Surrogate-model predictions

TiSi2(010) [Cmcm] deposited on Cs(110) by ML-r2SCAN+rVV10 -> ideal work of separation 0.87 J m-2
ZrGeO4(001) deposited on CdO(100) by ML-r2SCAN+rVV10 -> ideal work of separation 0.9 J m-2